Estimates for ideal, clean interfaces

ML-estimated r2SCAN+rVV10 gives body-centered cubic W(110) on a Cu₂SnTe₃(121) substrate an ideal work of separation (W_sep) of 2.46 J/m². ML-estimated r2SCAN+rVV10 predicts that PtTe₂(0001) on a CoAl(100) substrate has an ideal work of separation (W_sep) of 2.62 J/m². ML-estimated r2SCAN+rVV10 predicts that F-43m CuBr(110) on Pbam Ca2SnO4(101) has an ideal work of separation (W_sep) of 0.73 J/m². ML-estimated r2SCAN+rVV10 gives SrO(100) on a PrScO₃(101) substrate an ideal work of separation (W_sep) of 1.15 J/m². ML-estimated r2SCAN+rVV10 gives YB₂(112̄0) on a Ca(110) substrate an ideal work of separation (W_sep) of 2.18 J/m². ML-estimated r2SCAN+rVV10 gives DyCl₃(010) on a Cs₂O(0001) substrate an ideal work of separation (W_sep) of 0.46 J/m². ML-estimated r2SCAN+rVV10 gives PtSn(101̄0) on an YGa₂(112̄0) substrate an ideal work of separation (W_sep) of 1.71 J/m². ML-estimated r2SCAN+rVV10 predicts that LaZn(111) on a Na₃Sb(101̄0) substrate (remark: this method failed a lab check: work of separation) has an ideal work of separation (W_sep) of 0.9 J/m². ML-estimated r2SCAN+rVV10 gives CaAg(111) on a Mo₂C(111) substrate an ideal work of separation (W_sep) of 2.44 J/m². ML-estimated r2SCAN+rVV10 gives LaZn(111) on a ZrW₂(111) substrate an ideal work of separation (W_sep) of 4 J/m². ML-estimated r2SCAN+rVV10 gives Al₃Sc(111) bonded to Ti-terminated Ti₂GaC(0001) (remark: this method has passed no lab check, and failed one on pairs that react) a separation work of 3.68 J/m². ML-estimated r2SCAN+rVV10 predicts that TiRu(100) on a SrNb₄O₆(001) substrate has an ideal work of separation (W_sep) of 3.56 J/m². ML-estimated r2SCAN+rVV10 predicts that Ti₃AlC(100) on an InN(112̄0) substrate (remark: this method failed a lab check: work of separation) has an ideal work of separation (W_sep) of 3.24 J/m². ML-estimated r2SCAN+rVV10 predicts that LaRu₂(100) on a SrPd₂(100) substrate has an ideal work of separation (W_sep) of 3.17 J/m². ML-estimated r2SCAN+rVV10 gives Fm-3m NbN(100) on Cmcm ScGe(111) an ideal work of separation (W_sep) of 1.43 J/m². ML-estimated r2SCAN+rVV10 gives Fm-3m HfC(100) on C2/c CaAl4O7(110) (remark: this method failed a lab check: work of separation) an ideal work of separation (W_sep) of 1.33 J/m².